About these data: all values are estimated by a machine-learned model of the named method and are neither calculated nor measured. Some random noise has been added.

For reference, the ML-estimated r2SCAN relaxed work of separation (impurity left on the energetically preferred surface) for Ag(111) on ZrO2(111) (baddeleyite structure) with F at a dose of 1.0e15 cm^-2 between them (remark: not checked against measurements) is about 1.3 J/m².
The ML-estimated r2SCAN number for the relaxed separation work (lower of the values for leaving the impurity on the film or on the substrate) of Al3Sc(111) deposited over 3.5 atoms of Al per square nanometre on TiSi2(010) (C49 structure) (remark: not checked against measurements) is 1.7 J/m².
We report the ML-estimated r2SCAN+rVV10 work of adhesion (energy per area to part the interface into relaxed surfaces, leaving the impurity where the energy is lower) for an overlayer of Pb(001) on Si-ended A15-type Mo3Si(110) with P impurities at 6.4e14 cm⁻² at the buried interface (remark: this method has passed no lab check, and failed one on pairs that react) as 0.6 J/m².
This section concerns an overlayer of TiN(001) on Mo-ended A15-type Mo3Si(110) with a sheet density of 6.0e14 B atoms per cm² at the buried interface (remark: not checked against measurements), whose relaxed work of adhesion in ML-estimated r2SCAN is about 1.51 J/m2.
Modelling an interface holding Cl at 1.75 monolayer coverage between Sb(0001) and SrF2(111) (fluorite structure) (remark: not checked against measurements) with ML-estimated r2SCAN, one finds that the relaxed work of separation (impurity left on the energetically preferred surface) is about 0.06 J/m².
This section concerns the Ag(001)/Ru-ended caesium chloride-type RuSi(111) interface with 6.0 atoms/nm² of B (remark: this method has passed no lab check, and failed one on pairs that react), whose impurity-modified work of separation in ML-estimated r2SCAN+rVV10 is 2.28 J/m2.
What does ML-estimated r2SCAN+rVV10 give for the relaxed interfacial work of separation of Cu(111) on NiGe(011) (MnP structure) with O at a dose of 7.0e14 cm^-2 trapped beneath the film (remark: this method has passed no lab check, and failed one on pairs that react)? 2.0 J/m².
The table lists the ML-estimated r2SCAN+rVV10 work of separation (relaxed separated slabs minus the joined interface, per unit area, with the impurity on its preferred side) for Ce(111) on Sr-ended SrHfO3(101) (orthorhombic perovskite structure) with C at an areal density of 8.3 nm^-2 between them (remark: this method failed a lab check: a work of adhesion's change between two substrates) as 1.51 J/m2.
The work of separation (relaxed, with the impurity staying on whichever surface gives the lower energy) obtained with ML-estimated r2SCAN for the Cu(001)/TiC(110) (rock salt structure) interface after the addition of a sheet density of 7.6e14 Mg atoms per cm² (remark: not checked against measurements) is about 1.9 J/m².
Density functional theory with ML-estimated r2SCAN puts the work of separation after relaxation for the Au(001)/lithium niobate-type LiTaO3(10-10) interface with 6.4 C atoms per square nanometre (remark: not checked against measurements) at 0.2 J/m2.
Property: relaxed adhesion energy (work per area to split the interface, minimized over which surface keeps the impurity); system: the Mo(110)/TiO2-ended cubic perovskite-type SrTiO3(001) boundary decorated with a sheet density of 8.2e14 Cl atoms per cm² (remark: this method failed a lab check: a work of adhesion's change between two substrates); ML-estimated r2SCAN+rVV10 value: 0.4 J/m2.
Going by ML-estimated r2SCAN+rVV10, the interfacial work of separation for the Os(0001)/TiSi2(010) (C54 structure) junction incorporating F at 1/3 monolayer coverage (remark: this method has passed no lab check, and failed one on pairs that react) should be 2.4 J/m2.
Checked the ML-estimated r2SCAN+rVV10 relaxed film-substrate work of separation for Ir(111) deposited over S impurities at 4.5e14 cm⁻² on ZrO2(-111) (baddeleyite structure) (remark: this method failed a lab check: a work of adhesion's change between two substrates) and got 0.5 J/m2.
For a system consisting of a layer of Re(0001) on a substrate of VB(111) (CrB structure) with H at 2/3 monolayer coverage sandwiched between them (remark: this method has passed no lab check, and failed one on pairs that react), the ML-estimated r2SCAN+rVV10 relaxed work of separation is 3.7 J/m².
ML-estimated r2SCAN relaxed work of adhesion for Pb(001) bonded to FeSi-type RhSi(110) with 1.2e15 atoms/cm² of H in between (remark: not checked against measurements): about 0.34 J/m2.
This section concerns Sn(100) bonded to wurtzite-type GaN(10-10) with 7.8 atoms/nm² of N in between (remark: this method failed its lab check), whose relaxed separation work (lower of the values for leaving the impurity on the film or on the substrate) in ML-estimated r2SCAN+rVV10 is 1.7 J/m².
Entry for TiN(001) bonded to rutile-type TiO2(100) with 0.35 ML of C in between (remark: not checked against measurements): ML-estimated r2SCAN relaxed film-substrate work of separation = about 0.59 J/m².
